Task: estimate the ML-r2SCAN with hybrid band edges result for the ML WSe$_2$/amorphous Ga$_2$Ti$_2$O$_7$ interface (remark: a learned potential made the glass; this method failed a lab check).
Answer: electron barrier 0.2 eV